Predictions of a model fitted to DFT for possibly hypothetical materials (not simulated directly).

At the ML-r2SCAN level, the (10-10) surface plane of Ca1 Ga1 Rh2 (P63/mmc) shows a surface energy per unit area of 1.35 J/m^2. According to ML-HSE06 + spin-orbit coupling, the interface of Zn0.125Cd0.1875Mg0.6875S with Mg0.9375Hg0.0625S (substrate: GaAs(001)) (remark: this method failed a lab check) has an electron barrier from Zn0.125Cd0.1875Mg0.6875S into Hg0.0625Mg0.9375S of -0.04 eV. At the ML-r2SCAN+rVV10 with HSE06 band edges level, a nickel dopant on a phosphorus site in P1 Sr1 Te3 (P21/c) (Δμ at the growth limit of lowest defect ΔHf) (remark: further charges may be stable) shows an E_form (EF at midgap) of 1.64 eV. At the ML-r2SCAN with HSE06 band edges level, a lithium dopant on a strontium site in N5 O2 P3 Sr1 Zn1 (P21/c) (remark: further charges may be stable) shows a (0/−1) thermodynamic transition level above the valence band edge of 0.98 eV. According to ML-HSE06, BaZr2H2PdO7 (Cmcm) has an ion-clamped dielectric constant of 4.20. At the ML-r2SCAN on a learned potential's paths level, vacancy-mediated fluorine self-diffusion in Cs1 F3 Hg1 (Pm-3m) (ion charge: -1, path: the easiest) shows a migration barrier Em of 0.25 eV. At the ML-r2SCAN level, the (111) surface of MgNiIrSn (F-43m) shows a surface energy per unit area of 1.26 J/m^2. According to ML-r2SCAN, Nb2 Se7 Ti4 (P-3m1) has a modulus of rigidity of 60 GPa. At the ML-r2SCAN+rVV10 level, Br3 Ca1 Fr1 (Pm-3m) (remark: without LO-TO splitting) shows a highest optical phonon frequency at Γ of 202 1/cm. At the ML-r2SCAN+rVV10 with HSE06 band edges level, P4/mmm TiAl(001) on Pnma GeS(100), lattice match 2 (remark: this method failed a lab check) shows a φBn of 0.51 eV. According to ML-r2SCAN+rVV10, a P31c Si3N4(10-10)/R-3m Bi2Se3(0001) junction (remark: this method failed a lab check) has an interfacial work of separation of 0.77 J/m^2. According to ML-r2SCAN+rVV10, a P63/mmc Lu(0001)/R-3c Al2O3(0001) junction (remark: this method failed a lab check) has an interfacial work of separation of 2.29 J/m^2. At the ML-r2SCAN level, Ge1 Ir2 Zn1 (Fm-3m) shows a formation enthalpy of -0.16 eV per atom. According to ML-r2SCAN+rVV10, the (001) surface plane of CaIn2S4 (calcium indium sulfide) (Pnma) has a valence band maximum below the vacuum level of 6.43 eV. According to ML-r2SCAN, an ErSb contact on β-Ga2O3(100) has an interfacial energy γ of -3.19 J/m^2. At the ML-HSE06 level, Al7 Cu8 Ir1 O16 (P1) shows a predicted band gap Eg of 1.47 eV. According to ML-HSE06, a neutral Co vacancy in CoAl2Se4 (R-3m) (Co-rich) has a formation enthalpy of 1.03 eV. At the ML-HSE06 level, Hf1 Mg2 O6 V1 (Cm) (remark: without LO-TO splitting) shows a highest optical phonon frequency at Γ of 804 1/cm. At the ML-r2SCAN+rVV10 level, CsTlBr4 (R3c) shows a conduction-band effective mass of 0.61 m_e. At the ML-HSE06 level, NbS3O9 (Cc) shows a predicted band gap Eg of 1.87 eV. At the ML-r2SCAN level, the (11-20) surface plane of O3 S1 Zn1 (R3m) shows a valence band maximum below the vacuum level of 6.92 eV. According to ML-r2SCAN+rVV10, Hf0.42Lu0.36Y0.22O1.71 glass (remark: a learned potential made the glass) has a formation energy of -3.77 eV per atom. At the ML-r2SCAN+rVV10 level, Br4 F2 Ir1 Rb2 (C2/m) shows a predicted band gap Eg of 0.36 eV. According to ML-r2SCAN, a Ni contact on Si(001), with segregated P has an interfacial energy γ of -1.00 J/m^2. At the ML-r2SCAN level, Ge2 Y1 Zn4 (P4/nbm) shows a Drude plasma energy ħΩ_p of 4.49 eV. At the ML-r2SCAN with hybrid band edges level, a-Dy2O3 on a ML WSe2 substrate (remark: a learned potential made the glass; this method failed a lab check; 4f levels left out) shows a ΔEc (Dy2O3 minus WSe2) of 2.51 eV. At the ML-HSE06 + spin-orbit coupling level, AlAs0.6875Sb0.3125/MgS0.3125Te0.6875 on In0.625Ga0.375As(001) (remark: this method failed a lab check) shows an electron barrier from AlAs0.6875Sb0.3125 into MgS0.3125Te0.6875 of 0.31 eV. According to ML-r2SCAN, Hf(CO3)2 (hafnium carbonate) (P21/c) has a predicted band gap Eg of 4.35 eV. According to ML-HSE06 + spin-orbit coupling, the interface of InAs with Ga0.6875In0.3125Sb (substrate: Zn0.125Cd0.875Se(001)) (remark: this method failed a lab check) has a hole barrier from InAs into In0.3125Ga0.6875Sb of -0.77 eV. According to ML-r2SCAN, the (100) surface plane of Ba4 C4 P1 Ru8 S3 (P2/m) has an electron work function of 2.97 eV. At the ML-r2SCAN level, the a-ZrO2/Al3Mg interface (remark: a learned potential made the glass) shows an unrelaxed work of adhesion of 2.03 J/m^2. According to ML-HSE06, the (11-20) surface plane of Mg1 S1 Se1 Zn1 (R3m) (from the bulk band edges) has a valence band maximum below the vacuum level of 6.38 eV.